Ba3 Ca3 P4 Sb2 (#189) / ML-r²SCAN+rVV10 / c-axis hole effective mass: 0.32 mₑ
NaLi2LaP2 (P-3m1) / ML-DFT (r2SCAN) / c-axis hole effective mass: 0.251 mₑ
Cl12 Tc1 Zr3 (#58) / ML-r²SCAN+rVV10 / c-axis hole effective mass: 6.2 mₑ
Fe1 Ge1 S2 (#15) / ML-r²SCAN+rVV10 / c-axis hole effective mass: 1.46 mₑ
Cs3 F7 Mn1 (#127) / ML-r²SCAN+U / c-axis hole effective mass: 11.0 mₑ
Ba1 Ca1 O6 Sr1 W1 (#16) / ML-DFT (r2SCAN) / c-axis hole effective mass: 5.1 mₑ
Hg1 Mg2 Se3 (#9) / ML-DFT (r2SCAN) / c-axis hole effective mass: 1.32 mₑ
Br2 Fr1 K1 (#166) / ML-r²SCAN+rVV10 / c-axis hole effective mass: 2.95 mₑ
Cl4 Ga1 Po1 Sb1 (#82) / ML-r²SCAN+rVV10 / c-axis hole effective mass: 4.5 mₑ
Ca1 P4 Sr2 (#43) / ML-r²SCAN+rVV10 / c-axis hole effective mass: 1.63 mₑ
Na2Hg(BrO3)2(NO3)2 (Pnnm) / ML-DFT (r2SCAN) / c-axis hole effective mass: 12.0 mₑ
Sc3AlSe2O12 (Pnnm) / ML-DFT (r2SCAN) / c-axis hole effective mass: 4.5 mₑ
Bi2 Br9 Fr3 (#164) / ML-r²SCAN+rVV10 / c-axis hole effective mass: 0.63 mₑ
Cr1 Ge1 Ni2 O10 Sr3 (#29) / ML-r²SCAN+U / c-axis hole effective mass: 4.8 mₑ
CaFeSi2S3O3 (C2/c) / ML-r²SCAN+U / c-axis hole effective mass: 11.0 mₑ
Cl5 I1 Sc2 (#38) / ML-r²SCAN+U+rVV10 / c-axis hole effective mass: 3.4 mₑ
Al2 Na1 S9 Sb1 Sn4 (#160) / ML-r²SCAN+rVV10 / c-axis hole effective mass: 1.32 mₑ
AgMn2InSe4 (I-42m) / ML-r²SCAN+rVV10 / c-axis hole effective mass: 1.59 mₑ
As2 Gd1 La1 O8 (#119) / ML-DFT (r2SCAN) / c-axis hole effective mass: 6.2 mₑ
Rb2NbSe3 (Cmcm) / ML-r²SCAN+rVV10 / c-axis hole effective mass: 3.2 mₑ
In1 N2 O7 Sb1 Si3 (#5) / ML-DFT (r2SCAN) / c-axis hole effective mass: 3.4 mₑ
H2 S2 Sb1 Se2 Ta1 (#12) / ML-r²SCAN+rVV10 / c-axis hole effective mass: 0.61 mₑ
Cs2SrPa2O7 (I4/mmm) / ML-DFT (r2SCAN) / c-axis hole effective mass: 3.5 mₑ
Cs2 Hg6 Se7 (#102) / ML-r²SCAN+rVV10 / c-axis hole effective mass: 1.79 mₑ